Calculated results with some random noise added

Fe(i) diffusion in wurtzite GaN (2+ charge state, unpaired electrons: 4) was studied in approximate DFT-r2SCAN, where its migration barrier within the (0 0 1) plane equals 1.46 eV.
Within approximate DFT-HSE06, As migration by the interstitial mechanism in Si2N2O (space group Cmc21) (orthorhombic, charge +1) (remark: At the highest saddle the closed shell isn't the lowest electronic state; If the spin changes on the way, to 2 unpaired electrons, the barrier in r2SCAN could be as low as 0.53 eV; If the spin changes on the way, to 2 unpaired electrons, the barrier in HSE06 could be as low as 0.58 eV) is found to have a ΔE_m ([0 0 1] direction) of 1.22 eV.
Within approximate DFT-HSE06, Pt(i) diffusion in diamond-cubic Si (neutral charge state) is found to have an E_m (3D) of 0.64 eV.
Within approximate DFT-HSE06, Pt(i) diffusion in θ-Al2O3 (neutral charge state) is found to have a ΔE_m ([0 1 0] direction) of 0.48 eV.
Within approximate DFT-HSE06, N migration by the vacancy mechanism in La2O3 (space group P-3m1) (hexagonal, on O's site, paired with a vacancy of O, charge +1) is found to have a migration barrier within the (0 0 1) plane of 0.47 eV.
Within approximate DFT-r2SCAN, Zn migration by the vacancy mechanism in Ta (space group Im-3m) (bcc, on Ta's site, paired with a vacancy of Ta) is found to have an E_m (3D) of 0.8 eV.
Ge(i) diffusion in zinc-blende InP (2+ charge state) was studied in approximate DFT-r2SCAN, where its E_m (3D) equals 1.13 eV.
S(i) diffusion in zinc-blende BAs (neutral charge state) was studied in approximate DFT-HSE06, where its E_m (3D) equals 1.62 eV.
H(i) diffusion in ordered ferroelectric HfZrO4 (1+ charge state) was studied in approximate DFT-r2SCAN, where its migration barrier within the (0 1 0) plane equals 0.92 eV.
P(i) diffusion in zinc-blende ZnTe (1+ charge state) was studied in approximate DFT-r2SCAN, where its E_m (3D) equals 0.29 eV.
Within approximate DFT-r2SCAN, Cl(i) diffusion in zircon-type ZrSiO4 (1+ charge state) is found to have a ΔE_m ([0 0 1] direction) of 0.22 eV.
Within approximate DFT-r2SCAN, arsenic-vacancy-assisted migration of arsenic-site selenium in zinc-blende AlAs (2- charge state) is found to have an E_m (3D) of 2.9 eV.
Cl migration by the vacancy mechanism in ZrO2 (space group P21/c) (monoclinic, on O's site, paired with a vacancy of O, charge +3) was studied in approximate DFT-r2SCAN, where its migration barrier within the (1 0 0) plane equals 1.48 eV.
Within approximate DFT-HSE06, Au migration by the interstitial mechanism in In2O3 (space group Ia-3) (bixbyite, charge +1) is found to have an E_m (3D) of 0.77 eV.
Within approximate DFT-r2SCAN, Hf(i) diffusion in fluorite-type CaF2 (2+ charge state, unpaired electrons: 2) is found to have an E_m (3D) of 2.72 eV.
Within approximate DFT-r2SCAN, K migration by the interstitial mechanism in BN (space group P63/mmc) (hexagonal, charge +1) is found to have a migration barrier within the (0 0 1) plane of 0.01 eV.
B migration by the interstitial mechanism in MgO (space group Fm-3m) (rock-salt, charge +3) was studied in approximate DFT-HSE06, where its E_m (3D) equals 2.76 eV.
Within approximate DFT-HSE06, N migration by the vacancy mechanism in ZnSe (space group F-43m) (zinc-blende, on Se's site, paired with a vacancy of Se, charge +1) is found to have an E_m (3D) of 2.66 eV.
Within approximate DFT-HSE06, silicon-vacancy-assisted migration of silicon-site germanium in 4H-SiC (2- charge state, unpaired electrons: 2) is found to have a migration barrier within the (0 0 1) plane of 3.28 eV.
Within approximate DFT-r2SCAN, aluminum-vacancy-assisted migration of aluminum-site tin in fcc Al is found to have an E_m (3D) of 0.79 eV.
Co(i) diffusion in bixbyite Y2O3 (1+ charge state, unpaired electrons: 2) was studied in approximate DFT-HSE06, where its E_m (3D) equals 1.89 eV.
Within approximate DFT-r2SCAN, Au(i) diffusion in rhombohedral LaAlO3 (1- charge state) is found to have a migration barrier within the (1 -1 2) plane of 0.88 eV.